Learned estimates of DFT results for known or invented materials (not simulated directly)

Task: estimate the ML-r²SCAN result for Cs2FeCuH6 (P-3m1).
Answer: G-modulus 9.5 GPa

Task: estimate the ML-LDA result for ordered Ba0.5Ca0.5Al2Cu4 (Pm).
Answer: G-modulus 35.8 GPa